README: all listed values are machine-learned estimates of what the stated method would give and should not be cited as calculations or measurements. Some random noise has been added.

This section concerns substitutional Sb where amorphous Ga2O3 meets Si3Ge(001) (remark: an idealized interface; a learned potential made the glass), whose minimum segregation energy (interface minus semiconductor interior, at the most favourable site) in surrogate r2SCAN is -0.56 eV.
Our surrogate HSE06 estimate of the neutral-interstitial binding energy for the Na interstitial held at a monovacancy with four As substituted in its first shell in Si is 2.5 eV.
The defect-pair binding energy (all species neutral, positive for attraction) obtained with surrogate HSE06 for a single Te atom replacing O in the first coordination shell of one Pt atom in an interstitial position in bixbyite In2O3 is 0.84 eV.
According to surrogate HSE06, the pairing energy (isolated neutral defects minus neutral pair, positive if bound) for interstitial Pt and Cu at an interstitial site side by side in rutile TiO2 equals 0.1 eV.
Applied to the WIr/SiGe(001) heterointerface hosting an extra F atom between lattice sites (remark: an idealized interface), surrogate r2SCAN gives the dopant segregation energy as -1.1 eV.
For the Al(001)/HfSi2(111) (C49 structure) boundary decorated with 3.9 atoms of Cl per square nanometre (remark: not checked against measurements), the relaxed work of adhesion at the surrogate r2SCAN level of theory is 0.6 J/m².
Turning to an interface holding 7.3e14 atoms/cm² of Cr between W(110) and TaN(110) (rock salt structure) (remark: not checked against measurements), the surrogate r2SCAN relaxed interfacial work of separation amounts to 5.2 J/m2.
Estimated segregation energy (final minus initial energy as the dopant leaves the semiconductor interior for the best interface site) for a single Zn interstitial in the interfacial region of amorphous Lu0.8Ti0.2O1.6/Si(001) (remark: an idealized interface; a learned potential made the glass) (surrogate r2SCAN): -1.0 eV.
With the surrogate r2SCAN+rVV10 functional, the impurity-modified work of separation for the interface between CuPd(110) and rutile-type RuO2(100) containing H at a dose of 1.3e15 cm^-2 (remark: this method has passed no lab check, and failed one on pairs that react) works out to about 1.6 J/m2.
This section concerns the Ag(001)/tetragonal zirconia-type ZrO2(101) interface after the addition of Cl at a coverage of 1.20 ML (remark: this method failed a lab check: a work of adhesion's change between two substrates), whose work of separation in surrogate r2SCAN+rVV10 is 0.5 J/m².
Checked the surrogate HSE06 binding energy (separated minus paired, all defects neutral) for the nearest-neighbour pair of a single vanadium adatom and an adsorbed Ti atom in monolayer WS2 and got about 3.7 eV.
Property: segregation energy per dopant atom; system: one Zn atom in an interstitial position at the Si(110) face beneath a layer of Zr5Ge3 (remark: an idealized interface); surrogate r2SCAN value: -2.1 eV.
If surrogate HSE06 is used for the nearest-neighbour configuration of the Li interstitial and an interstitial H atom in SiGe (F-43m), the resulting pairing energy (isolated neutral defects minus neutral pair, positive if bound) is about 0.90 eV.
Estimated binding energy (drop in energy from two distant neutral defects to one neutral pair) for the nearest-neighbour pair of the Sc_i defect and the Fe_Si substitutional defect in SiGe (surrogate HSE06): 2.15 eV.
Entry for the Te2V complex in silicon with an interstitial O atom attached: surrogate HSE06 trap binding energy (last interstitial only, all species neutral, positive if trapped) = 2.3 eV.
